Q: What does ML-r2SCAN with hybrid band edges give for a-CaSiO₃ on 4H-SiC (remark: a learned potential made the glass; this method failed a lab check)?
A: The E_c(CaSiO₃) - E_c(4H-SiC) is 1.48 eV.

Task: estimate the ML-r²SCAN result for La₄Al₆O₁₅ (space group Ima2, #46).
Answer: clamped-ion dielectric permittivity ε(∞) 3.62

Q: What does ML-r²SCAN give for HfTa₂O₇ (space group C2/c, #15)?
A: The estimated VBM–CBM gap is 3.83 eV.

Q: What does ML-r2SCANh give for LiZn₂GaSe₄ (space group P23, #195)?
A: The estimated VBM–CBM gap is 2.81 eV.

Q: What does ML-r²SCAN give for the Nd₂₈C₂O₄₁ (10-1) surface (space group P-1, #2) (remark: 4f levels left out)?
A: The ionization potential (IP) is 4.24 eV.

Task: estimate the ML-r2SCAN+rVV10 result for Ba(110) on Ta-ended TaN(0001) (ε-TaN structure) (remark: this method failed a lab check).
Answer: reversible work per unit area to separate the interface into two free surfaces 2.28 J/m2

Task: estimate the ML-r2SCAN+U result for BaVAs2O8 (space group P21/c) (at 300 K).
Answer: lattice thermal conductivity κ_l in the absence of isotopic disorder 1.17 W/m-K

Task: estimate the ML-r²SCAN result for Ca₅Ga₅Si₂Ge₃ (space group P2/c, #13).
Answer: estimated VBM–CBM gap 0.00 eV

Task: estimate the ML-r2SCAN+rVV10 result for S₄₂Si₁₆Te₄₂ glass (remark: a learned potential made the glass).
Answer: modulus of elasticity 15.8 GPa

Q: What does ML-r²SCAN give for the B–Si antisite pair in Si₃B₄ (space group P1, #1) (charge: 0)?
A: The formation energy of a close antisite pair is 0.20 eV.

Task: estimate the ML-r²SCAN result for Si₀.₅₃La₀.₄₇OxNy glass (N/(N+O) = 0.18) (remark: a learned potential made the glass).
Answer: estimated bandgap energy with band tails included 3.55 eV

Task: estimate the ML-r²SCAN result for Sn₁₅BiTeAs₁₃S₃ (space group Fmm2, #42) (remark: without LO-TO splitting).
Answer: highest-frequency Γ mode without LO–TO splitting 241 cm-1

Q: What does ML-r2SCAN+rVV10 with HSE06 band edges give for scheelite-type PbWO₄ (101) covered by Os (0001)?
A: The barrier height Φ_Bn is 1.98 eV.

Task: estimate the ML-r²SCAN result for AgScO₂ (space group R-3m, #166).
Answer: ion-clamped dielectric constant (r²SCAN) 5.30

Task: estimate the ML-HSE result for Cr₂GeO₄ (space group Fddd, #70).
Answer: clamped-ion dielectric permittivity ε(∞) 4.11

Q: What does ML-rev-vdW-DF2 give for the (201) surface of copper ditelluride (CuTe₂) (space group C2/m, #12)?
A: The WF is 4.92 eV.